# Approximate values from a learned model for known or invented materials (not calculations)

| compound | symmetry | system | functional | remark | result |
|---|---|---|---|---|---|
| Nb | P63/mmc | dilute Bi solute | ML-r²SCAN | - | solution enthalpy referenced to the pure solute element -0.09 eV |
| Sr2BiAs2Pd7 | F222 | neutral palladium vacancy, palladium chemical potential at its upper limit | ML-r²SCAN | - | defect formation enthalpy ΔH_f 0.50 eV |
| SrCaMg14O16 | P-3 | - | ML-r²SCAN | - | r2SCAN electronic dielectric constant 3.13 |
| MgInCoO4 | Cmcm | (1 1 2) facet | ML-r²SCAN | - | surface energy γ 1.41 J/m^2 |
| InAs/InxAl1−xP (x = 0.6875) interface, (110) orientation, at the in-plane lattice constant of InP | - | - | ML-HSE06 + spin-orbit coupling | this method failed a lab check | valence band offset of the first layer with respect to the second layer 0.70 eV |
| NiPt2Au2 | C2 | (0 0 1) facet | ML-BEEF-vdW, on RPBE's structures | - | E_ads of CO (BEEF-vdW) -0.56 eV |
| Pb5ZrTi4O15 | Cmm2 | at 300 K | ML-r²SCAN | - | isotopically pure κ_ph 2.54 W/(m·K) |
| Rb3Er2F9 | P-3m1 | - | ML-HSE06, on the structure from r2SCAN+rVV10 | - | HSE06 electronic dielectric constant 2.05 |
| Cs6In3SbS | P-1 | - | ML-r2SCAN+rVV10 | - | m_e* 0.62 m0 |
| MgY on Ga2AsSb(001) | - | - | ML-r2SCAN with HSE06 band edges | this method failed a lab check | barrier height Φ_Bn -0.15 eV |
| Co (0001) contact to 1L-GaTe | - | - | ML-r2SCAN+rVV10 with HSE06 band edges | this method failed a lab check | barrier height Φ_Bn 0.57 eV |
| amorphous Ga10Si13S51Se26 | - | - | ML-r2SCAN+D3 | a learned potential made the glass | form. energy -0.33 eV atom⁻¹ |
| Rb2TlGa3F12 | R-3m | - | ML-r²SCAN | - | hole effective mass 11.5 m0 |
| Y4Sc6Nb15Si15 | Amm2 | - | ML-r²SCAN | - | elastic shear modulus 87 GPa |
| Zr2Zn3Ga9Ni4 | P3 | (0001) facet | ML-r²SCAN | - | surface energy γ 1.18 J/m^2 |
| CsCu2Sc3Te6 | C2/m | - | ML-HSE | - | predicted E_gap 0.66 eV |
| β-Al1.5In0.25Ga0.25O3/β-AlGaO3 interface, (−201) orientation, at the in-plane lattice constant of β-AlGaO3 | - | - | an ML model of a dielectric-dependent hybrid + spin-orbit coupling | this method failed a lab check | valence band offset of the first layer with respect to the second layer 0.10 eV |
| Au(ZnF6)F | Imma | - | ML-HSE | - | predicted E_gap 2.88 eV |
| RbHg6Te4Br5 | I4/m | - | ML-HSE | - | predicted E_gap 2.39 eV |
| Zn7MnIn16O32 | P-43m | - | ML-r²SCAN | - | B_0 159 GPa |
| Na2MgZr(PO4)2(SO4) | Cc | - | ML-PBE0 | - | formation energy per atom -2.49 eV atom⁻¹ |
| monolayer WSe2 on IrO2(110) | - | - | ML-r2SCAN+rVV10 with HSE06 band edges | this method failed a lab check | barrier height Φ_Bn 1.75 eV |
| Cr solute in Pd at 550 K | - | - | ML-r²SCAN | - | grain boundary segregation free energy -0.06 eV |
| I4/mmm HfH2(112) on F-43m CdS(100) | - | - | ML-r2SCAN+rVV10 with HSE06 band edges | this method failed a lab check | barrier height Φ_Bn 0.16 eV |